Estimates, from a fitted model

Columns: ML-estimated band gap E_g [eV]; ML-estimated modulus of compression [GPa]; ML-estimated volume per atom [Å³]; ML-estimated formation enthalpy [eV/atom]; ML-estimated shear modulus [GPa]
Cs2AgBi0.9Sb0.1Br6 is 2.14 24 36 -1.26 9
Cu1.25Ag0.75HgI4 is 2.02 18 34 -0.37 7.9
K0.2Na2.8As is 1.01 25 26 -0.54 14
Hg0.3Cd0.7IBr is 2.97 16 35 -0.73 7.4
Sr0.75Ba0.25CaCdSb2 is 0.79 39 31 -0.90 23
Zn3Ta2S0.32O7.68 is 4.10 130 12.4 -2.46 50
BaZnCoRu4O11 is 0.17 170 11.4 -1.52 58
Zr3HgS6O25 is 4.26 51 13.4 -2.02 30
LiIn0.41Al0.59S2 is 4.02 44 21 -1.33 20
HgSbS2Br0.01Cl0.99 is 2.17 29 25 -0.48 14
Er2W4O11 is 0.89 170 12.2 -2.63 75
WSe1.04Te0.96 is 1.11 48 23 -0.37 32
SnSr3F7.9Br0.1 (Fm-3m) is 5.90 64 16.1 -3.70 30
AgBe2AlS4 is 3.79 90 17.3 -1.04 38
Lu0.5Sc0.5PO4 is 7.07 160 11.2 -3.32 76
Cs0.5Tl0.5Br is 3.73 14 38 -1.46 6.6
La3MnSiO7 is 3.49 120 14.2 -3.45 53
KCu2BBr2O3 is 2.86 27 19.2 -1.51 13
Mn0.18Co0.82PO3 is 3.68 90 11.4 -2.12 46
CsSnI2.45Br0.55 is 1.38 15 44 -1.09 7.6
La1.85Ti0.15O2.28N0.66 (Imma) is 2.71 120 16.3 -3.17 54
BiNd2Pr0.8La0.2S6 is 1.33 69 24 -1.83 34
NdY0.3Sc0.7O3 (Pnma) is 5.36 170 13.5 -3.87 80
LiH3Se0.7O1.3 is 4.36 19 11.4 -1.07 11
Ba2ScTaS6 is 1.41 73 24 -1.98 36
TlSb1.5Bi3.5S8 is 1.15 35 25 -0.34 19
BaLaAgTe2Se is 1.73 40 31 -1.60 22
NbBi3As6O22 is 3.35 60 13.8 -1.54 37
Tm(LiS)3 is 3.49 49 18.1 -1.84 33
NiO2(SeN)2 is 2.24 31 16.0 -0.22 18
Cs2Sr3PdS14 is 1.99 28 26 -1.07 14
K0.5Na0.5V2I3O13 is 2.39 35 15.0 -1.23 20